compound; symmetry; system; method; remark; result
Pd13Al16; No. 217; (1 1 0) surface; ML-DFT-r2SCAN; -; surface formation energy 1.44 J/m2
Sc2ZrIn3; Cmmm; -; ML-DFT-r2SCAN; -; bulk modulus 81 GPa
V2O5; No. 62; lithium at an interstitial site; ML-r²SCAN+rVV10 with HSE06 band edges; further charges may be stable; transition level ε(0/+) measured from the VBM 2.97 eV
Ge8Te3; No. 166; neutral germanium vacancy defect, Ge-rich growth conditions; ML-r²SCAN+rVV10; -; defect formation energy 0.60 eV